Output of a DFT surrogate (not simulated directly).

We ran ML-r2SCAN with hybrid band edges on Ho0.9Y0.1O1.09N0.27 on top of 4H-SiC (remark: a learned potential made the glass; this method failed a lab check; 4f levels left out) and found that its conduction band offset (CBO, Ho0.9Y0.1O1.09N0.27 relative to 4H-SiC) is -0.24 eV.